Within ML-r2SCAN, Sc6CuPdBr3F20 (P2/c) is found to have an electronic permittivity by r2SCAN of 3.86.
Mg2SeTe (P-4m2) was studied in ML-r2SCAN, where its electronic permittivity by r2SCAN equals 4.69.
Within ML-r2SCAN, intermetallic YAu4In (F-43m) is found to have a predicted band gap of 0.00 eV.
a-Nb21Te10Se69 (at.%) was studied in ML-r2SCAN+rVV10 (remark: a learned potential made the glass), where its density equals 4.71 g/cm³.
Sn3Se3S (Cmcm) was studied in ML-HSE06, where its predicted band gap equals 0.00 eV.
The (001) surface plane of intermetallic Ba8RhFeAu2 (P2/m) was studied in ML-r2SCAN, where its work function equals 2.34 eV.
Within ML-r2SCAN+rVV10, NbP(001) deposited on YPd3(100) (remark: this method failed a lab check) is found to have a work of separation of 4.24 J/m².
Within ML-r2SCAN, a-SiO2/a-HfO2 (oxide layer: 50% Ge + 50% Tl) (remark: a learned potential made the glass; this method failed a lab check; the HfO2 is largely crystalline) is found to have a threshold shift of -0.807 V.